Approximate values from a learned model (not simulated directly):

crystal, symmetry, system, functional, remark, result
SiH2S, Amm2, "Si and H on each other's sites, charge: 0", ML-r2SCAN+rVV10, -, formation energy of a close antisite pair 3.15 eV
MnRu2As, Fm-3m, -, ML-DFT (r2SCAN), -, K0 231 GPa
LaCrGeO5, C2/c, at 300 K, ML-DFT (r2SCAN), -, kL (no isotope scattering) 5.9 W m⁻¹ K⁻¹
Hf5FeCo4, P63/mmc, "neutral vacancy on the iron sublattice, Fe-rich", ML-DFT (r2SCAN), -, defect formation energy 1.39 eV
a-Te14Bi13.3Zr6.8Al1.8O64.2, -, -, ML-r2SCAN+rVV10, a learned potential made the glass, ρ 6.44 g/cm³
YbHoAl8Cu8Si8, Pmmm, -, ML-DFT (r2SCAN), -, plasma frequency 3.65 eV
HgB6S2O8, P-3m1, vacancy on the oxygen sublattice, ML-DD-RSH-CAM, further charges may be stable, trap level Et − Ev (1+/0) 2.60 eV
"Si0.59375Ge0.28125Sn0.125/Ge heterojunction, coherently strained to (110)-oriented GaAs", -, -, ML-HSE06 + SOC, this method failed a lab check, conduction-band edge of the second layer above that of the first layer 0.19 eV
BaLa2MoO6, P21, -, ML-DFT (r2SCAN), -, G-modulus 46.4 GPa
a-Ti18.4Bi15.8Ca2.6O63.2, -, -, ML-r2SCAN+rVV10, a learned potential made the glass, Young's modulus 78 GPa
Na2MnHf2Te6, C2/m, -, ML-DFT (r2SCAN), -, formation energy from the elements -0.98 eV atom⁻¹
single-layer PtTe2 on a Sb(0001) electrode, -, -, ML-r2SCAN+rVV10 with HSE06 band edges, this method failed a lab check, electron injection barrier 0.41 eV
WMoTe2Se2, P-6m2, Re on W's site, ML-r2SCAN+rVV10 with HSE06 band edges, further charges may be stable, trap level Et − Ev (1+/0) 0.92 eV
Cd2Al2S5, P-3m1, "one sulfur and one cadmium atom with their lattice sites swapped, charge: 0", ML-r2SCAN+rVV10, -, formation energy of a close antisite pair 3.35 eV
amorphous Al47Sn39Zn14 oxide, -, -, ML-r2SCAN+rVV10, a learned potential made the glass, ρ 5.10 g/cm³
a-La20.8Al14.5Si3.9O60.8, -, -, ML-hybrid DFT (HSE06), a learned potential made the glass, estimated band gap including tail states 5.24 eV
(10-12) HfBeSi surface, P63/mmc, -, an ML model of the study of adsorption in HSE06 (starting from r2SCAN's structures), -, nitrogen adsorption energy calculated with the HSE06 hybrid functional -2.33 eV
"AlAs/Hg0.5Zn0.5S0.875Se0.125 heterojunction, coherently strained to (001)-oriented GaAs", -, -, ML-HSE06 + SOC, this method failed a lab check, valence-band edge of the first layer above that of the second layer 0.48 eV
amorphous Ca52Pt48 oxynitride with 11% N, -, -, ML-DFT (r2SCAN), a learned potential made the glass, ε(0) 13.8
(10-12) Al5C3As surface, P63/mmc, from the bulk band edges, ML-DFT (r2SCAN), -, E_vac − E_VBM 4.52 eV
F-43m GaP(110)/P21/c SrBiO3(10-1) interface, -, -, ML-r2SCAN+rVV10 with HSE06 band edges, -, valence-band edge of the film above that of the substrate 0.32 eV
Bi2ZrI2Br4, C2/m, -, ML-hybrid DFT (HSE06), -, estimated Eg 1.56 eV
a-Ga24.6Ti11Y2.3O62.2, -, -, ML-DFT (r2SCAN), a learned potential made the glass, ΔE_form -2.58 eV atom⁻¹
Pnma Sr3GeO(010)/R-3m SrZrN2(10-14) interface, -, -, ML-r2SCAN+rVV10 with HSE06 band edges, -, valence-band edge of the film above that of the substrate 1.35 eV